Learned estimates of DFT results for known or invented materials (not first-principles results):

* InGaN2(010) [wurtzite (10-10)] with a Cu3NbS4(100) overlayer: ML-r2SCAN+rVV10 with HSE06 band edges barrier height for holes going from the film to the substrate -0.32 eV
* RuP2(010) with a LaInO3(110) overlayer: ML-r2SCAN+rVV10 with HSE06 band edges barrier height for holes going from the film to the substrate -1.94 eV
* I-42m Cu2CdSnTe4(001) on R-3m KDyS2(10-14): ML-r2SCAN+rVV10 with HSE06 band edges (remark: 4f levels left out) barrier height for holes going from the film to the substrate 1.35 eV
* AlGa3N4(010) [wurtzite (11-20)] with a SiO2(001) (P41212) overlayer: ML-r2SCAN+rVV10 with HSE06 band edges barrier height for holes going from the film to the substrate -2.06 eV
* triclinic HfZrO4(001) [baddeleyite (001)] with a Cs2O(0001) overlayer, coincidence cell 2: ML-r2SCAN+rVV10 with HSE06 band edges barrier height for holes going from the film to the substrate 4.69 eV
* Fd-3m Gd2Sn2O7(110) on P-4m2 AlInP2(100) [zincblende (110)]: ML-r2SCAN+rVV10 with HSE06 band edges (remark: 4f levels left out) barrier height for holes going from the film to the substrate -2.23 eV
* Fd-3m C(111) on Pm-3m BaSnO3(100): ML-r2SCAN+rVV10 with HSE06 band edges barrier height for holes going from the film to the substrate 1.23 eV
* CaHI(001) with a SnF3(110) overlayer: ML-r2SCAN+rVV10 with HSE06 band edges barrier height for holes going from the film to the substrate -1.37 eV
* trigonal SiO2(10-10) with a BaTe2(100) overlayer: ML-r2SCAN+rVV10 with HSE06 band edges barrier height for holes going from the film to the substrate 4.66 eV
* InGaSb2(100) [zincblende (110)] with a tetragonal HfO2(100) overlayer, coincidence cell 2: ML-r2SCAN+rVV10 with HSE06 band edges barrier height for holes going from the film to the substrate -3.95 eV
* Si(100) with an AlN(11-20) overlayer, coincidence cell 3: ML-r2SCAN+rVV10 with HSE06 band edges barrier height for holes going from the film to the substrate -2.95 eV
* Fm-3m SnTe(100) on I4/mmm RbAgO(110): ML-r2SCAN+rVV10 with HSE06 band edges barrier height for holes going from the film to the substrate 1.76 eV
* InPO4(010) with a CuAlS2(110) overlayer: ML-r2SCAN+rVV10 with HSE06 band edges barrier height for holes going from the film to the substrate 2.56 eV
* LaCuOSe(100) with a SrZn2P2(10-11) overlayer: ML-r2SCAN+rVV10 with HSE06 band edges barrier height for holes going from the film to the substrate 0.68 eV
* tetragonal BaTiO3(100) with a Cs2S(001) overlayer: ML-r2SCAN+rVV10 with HSE06 band edges barrier height for holes going from the film to the substrate 2.09 eV
* BaSnO3(110) with a ferroelectric orthorhombic ZrO2(100) overlayer: ML-r2SCAN+rVV10 with HSE06 band edges barrier height for holes going from the film to the substrate 0.02 eV
* cubic LaAlO3(110) with a Cu2GeS3(010) overlayer: ML-r2SCAN+rVV10 with HSE06 band edges barrier height for holes going from the film to the substrate 3.15 eV
* HfSe2(0001) with a Na2O(111) overlayer: ML-r2SCAN+rVV10 with HSE06 band edges barrier height for holes going from the film to the substrate -0.06 eV
* Fm-3m Na2O(110) on I4/mmm Bi2O2Se(103): ML-r2SCAN+rVV10 with HSE06 band edges barrier height for holes going from the film to the substrate -1.15 eV
* R-3m RbLaO2(10-14) on Pnma BaCu2Se2(001): ML-r2SCAN+rVV10 with HSE06 band edges barrier height for holes going from the film to the substrate -1.81 eV
* RbPrSe2(0001) with a GaAs(110) overlayer: ML-r2SCAN+rVV10 with HSE06 band edges (remark: 4f levels left out) barrier height for holes going from the film to the substrate -1.06 eV
* BaS(100) with a Xe(111) overlayer: ML-r2SCAN+rVV10 with HSE06 band edges barrier height for holes going from the film to the substrate -3.27 eV
* BP(110) with a TiO2(100) (P42/mnm) overlayer: ML-r2SCAN+rVV10 with HSE06 band edges barrier height for holes going from the film to the substrate -2.43 eV
* MgPdF6(01-12) with a ferroelectric orthorhombic HfO2(100) overlayer: ML-r2SCAN+rVV10 with HSE06 band edges barrier height for holes going from the film to the substrate 2.07 eV
* rhombohedral Al2O3(0001) with a GaP(110) overlayer, coincidence cell 2: ML-r2SCAN+rVV10 with HSE06 band edges barrier height for holes going from the film to the substrate 2.60 eV
* Fd-3m CoCr2O4(100) on Fm-3m MgS(100): ML-r2SCAN+rVV10 with HSE06 band edges barrier height for holes going from the film to the substrate -0.33 eV
* ZnP2(001) with a ZnWO4(110) overlayer: ML-r2SCAN+rVV10 with HSE06 band edges barrier height for holes going from the film to the substrate -2.93 eV
* I-42m Cu2CdGeTe4(001) on C2/m Ga2O3(100): ML-r2SCAN+rVV10 with HSE06 band edges barrier height for holes going from the film to the substrate 3.42 eV
* P63mc AlN(0001)A on P-3m1 CaMg2N2(0001), fit 2: ML-r2SCAN+rVV10 with HSE06 band edges barrier height for holes going from the film to the substrate -1.40 eV
* P212121 Ag2GeO3(001) on R-3m CuRhO2(10-11): ML-r2SCAN+rVV10 with HSE06 band edges barrier height for holes going from the film to the substrate 0.01 eV
* GaAs(110) with a Sr3SiO5(100) overlayer: ML-r2SCAN+rVV10 with HSE06 band edges barrier height for holes going from the film to the substrate -1.44 eV
* CaWO4(001) with a Bi2GeO5(110) overlayer: ML-r2SCAN+rVV10 with HSE06 band edges barrier height for holes going from the film to the substrate 1.54 eV